Rough figures, taken from calculations and perturbed at random

InGaZnO4 in P2/m, Hf on In's site next to interstitial F, an ordered alloy
functional: approximate HSE06
remark: Hf_In–F_i can rearrange into a lower defect; F_i can rearrange into a lower defect
binding energy (positive if they attract) (Fermi level at the conduction band's bottom): 0.2 eV

zinc monoxide, Ag_Zn-N_O associate
functional: approximate HSE06
binding energy (positive if they attract) (Ag_Zn(0) + N_O(0) → Ag_Zn–N_O(0)): 1.39 eV

cuprite (red copper oxide), Zn_Cu-H_i associate
functional: approximate HSE06
binding energy (positive if they attract) (Zn_Cu(+1) + H_i(+1) → Zn_Cu–H_i(+2)): -0.64 eV

elemental silicon, V_Si-F_i associate
functional: approximate HSE06
binding energy (positive if they attract) (v_Si(-1) + F_i(+1) → v_Si–F_i(0)): 2.41 eV

gallium monoarsenide, migration of the Pt interstitial, net charge 0
functional: approximate HSE06
migration barrier (in all three dimensions): 0.43 eV

4H-carborundum, Be_Si-Be_Si associate
functional: approximate HSE06
remark: Be_Si–Be_Si(-4) may not be converged; Be_Si–Be_Si can rearrange into a lower defect
transition level above valence band (-3/-4): 2.79 eV

magnesium monoxide, diffusion of the Sc_Mg-V_Mg complex, singly negative
functional: approximate HSE06
migration barrier (in all three dimensions): 2.91 eV

alpha-quartz silicon(IV) oxide, Al_Si-B_Si associate
functional: approximate HSE06
remark: the host may rearrange around Al_Si–B_Si(+1)
binding energy (positive if they attract) (Al_Si(0) + B_Si(+1) → Al_Si–B_Si(+1)): 1.33 eV

zircon (ZrSiO4), Al_Si-H_i associate
functional: approximate HSE06
binding energy (positive if they attract) (Al_Si(0) + H_i(+1) → Al_Si–H_i(+1)): 0.18 eV

zinc-blende GaP in F-43m, N on P's site next to Si on Ga's site
functional: approximate HSE06
transition level above valence band (0/-1): 1.52 eV

beta-Si3N4 in P63/m, P on Si's site next to Ti on Si's site
functional: approximate HSE06
binding energy (positive if they attract) (between neutral defects): 1.3 eV

2H-WSe2 in P63/mmc, vacancy of W next to interstitial H
functional: approximate HSE06
binding energy (positive if they attract) (Fermi level at the valence band's top): 0.75 eV

monoclinic zirconium(IV) oxide in P21/c, V_O-V_Zr associate
functional: approximate HSE06
remark: the host may rearrange around v_O–v_Zr(+2); a lower state of v_O–v_Zr(+2) may be missing; the host may rearrange around v_Zr(0); v_Zr can rearrange into a lower defect
binding energy (positive if they attract) (v_O(+2) + v_Zr(0) → v_O–v_Zr(+2)): 1.15 eV

rutile tin(IV) oxide in P42/mnm, Al_Sn-In_Sn associate
functional: approximate HSE06
remark: Al_Sn–In_Sn(+2) can rearrange into a lower defect; the host may rearrange around Al_Sn–In_Sn(+2)
binding energy (positive if they attract) (Al_Sn(+1) + In_Sn(+1) → Al_Sn–In_Sn(+2)): 0.77 eV

rutile TiO2 in P42/mnm, Ga on Ti's site next to Mg on Ti's site
functional: approximate HSE06
remark: sensitive to the host's soft mode; the host may rearrange around Ga_Ti–Mg_Ti(+2)
binding energy (positive if they attract) (Ga_Ti(+1) + Mg_Ti(0) + h⁺ → Ga_Ti–Mg_Ti(+2)): 0.3 eV

o-hafnium(IV) oxide in Pca21, La_Hf-Ta_Hf associate
functional: approximate HSE06
remark: some electrons of La_Hf–Ta_Hf(-4) may be the host's own; La_Hf–Ta_Hf(-4) may not be converged; some electrons of La_Hf–Ta_Hf(-5) may be the host's own; La_Hf–Ta_Hf(-5) may not be converged
transition level above valence band (-4/-5): 5.8 eV

corundum (aluminum(III) oxide), La_Al-O_i associate
functional: approximate HSE06
transition level below conduction band (0/-2): 4.3 eV

hexagonal boron nitride in P63/mmc, migration of the P interstitial, singly positive, unpaired electrons: 2
functional: approximate r2SCAN
migration barrier (within the (0 0 1) plane): 0.27 eV

beta-gallium sesquioxide, O_i-O_i associate
functional: approximate HSE06
binding energy (positive if they attract) (between neutral defects): 0.11 eV

zinc-blende ZnS in F-43m, interstitial H next to interstitial H
functional: approximate HSE06
binding energy (positive if they attract) (between neutral defects): 3.31 eV

zircon-type hafnium(IV) silicate in I41/amd, migration of the H interstitial, singly negative
functional: approximate r2SCAN
migration barrier (in all three dimensions): 0.49 eV

hexagonal germanium(IV) oxide, F_O-V_Ge associate
functional: approximate HSE06
remark: F_O–v_Ge(-3) may not be converged; F_O–v_Ge can rearrange into a lower defect
transition level above valence band (-1/-3): 4.08 eV

zinc blende Si0.5Ge0.5, B_Ge-O_i associate, an ordered alloy
functional: approximate HSE06
binding energy (positive if they attract) (B_Ge(-1) + O_i(0) → B_Ge–O_i(-1)): 0.7 eV

aluminium nitride, C_N-Ti_Al associate
functional: approximate HSE06
remark: C_N–Ti_Al(+4) may not be converged
transition level above valence band (+4/+1): -0.52 eV